Formula, Space group, Method, Interband contribution to ε2 at 5 eV
Sc3Rh3Ge2W, P-62m, ML-r²SCAN, 9.8
intermetallic HgPb2, P-3m1, ML-r²SCAN, 2.39